Rough figures, taken from calculations and perturbed at random

Compound & Space group & System & Theory & Remark & Result \\
\hline
ZrSiO4 & I41/amd & Br migration by the interstitial mechanism, zircon-type, charge +1 & approximate r2SCAN & - & migration energy barrier along the [0 0 1] direction 0.62 eV \\
YOF & R-3m & Ta migration by the interstitial mechanism, rhombohedral, charge +2, unpaired electrons: 1 & approximate r2SCAN & In r2SCAN the search met a form with two or more host atoms on other elements' sites, 2.2 eV under the path's top & migration barrier in the (0 0 1) plane 4.4 eV \\
zinc monoxide & P6$_3$mc & diffusion of interstitial Sb, wurtzite, triply positive & approximate HSE06 & In r2SCAN a form with the displaced host atom further from the guest, or the host further rearranged, lies up to 0.3 eV below the lowest compact form & migration barrier in the (0 0 1) plane 1.02 eV \\
carborundum & P6$_3$mc & diffusion of interstitial P, 4H, singly negative & approximate HSE06 & - & migration barrier in the (0 0 1) plane 1.14 eV \\
germanium(IV) oxide & P4$_2$/mnm & diffusion of interstitial P, rutile, triply positive & approximate r2SCAN & - & migration barrier in all three dimensions 2.88 eV \\
aluminum(III) oxide & R$\bar{3}$c & diffusion of interstitial N, corundum, triply negative & approximate r2SCAN & - & migration barrier in all three dimensions 2.47 eV \\